# ML estimates for real and hypothetical materials

ML-r²SCAN with HSE06 band edges run on La2TeO6 (P1, #1), native lanthanum interstitial (La(i)), in the growth limit that most favours this defect (remark: further charges may be stable) finished: formation energy with Fermi level in mid gap = 3.39 eV
an ML model of the study of a defect (r²SCAN, against HSE06's band edges) run on Al2SnO5 (Cmcm, #63), interstitial hydrogen (H(i)) (remark: further charges may be stable) finished: defect's formation energy in mid-gap, under the growth that favours it = 0.22 eV
an ML model of the study of a defect (r²SCAN, against HSE06's band edges) run on Al2SiO5 (P-1, #2), interstitial hydrogen (H(i)) (remark: further charges may be stable) finished: defect's formation energy in mid-gap, under the growth that favours it = 1.95 eV
ML-r²SCAN with HSE06 band edges run on Pb3ZrO5 (P4/nmm, #129), antisite lead on the zirconium sublattice (Pb(Zr)), in the growth limit that most favours this defect (remark: further charges may be stable) finished: formation energy with Fermi level in mid gap = 0.92 eV
an ML model of the study of a defect (r²SCAN, against HSE06's band edges, with one trapped carrier's self-interaction removed) run on GaAlAsP (R3m), Zn on Al's site (remark: further charges may be stable) finished: defect's formation energy in mid-gap, under the growth that favours it = -0.06 eV
ML-r²SCAN with HSE06 band edges run on ZnTiO3 (R-3), interstitial O, in the growth that favours it most (remark: further charges may be stable) finished: formation energy with Fermi level in mid gap = 3.04 eV
ML-r²SCAN with HSE06 band edges run on C12H8O4N2 (P-1, #2), vacancy on the hydrogen sublattice (V(H)), in the growth limit that most favours this defect (remark: further charges may be stable) finished: formation energy with Fermi level in mid gap = 1.52 eV
an ML model of the study of a defect (r²SCAN, against HSE06's band edges) run on Zn2V2O7 (C2/c, #15), antimony substitutional on oxygen (Sb(O)) (remark: further charges may be stable) finished: defect's formation energy in mid-gap, under the growth that favours it = 3.08 eV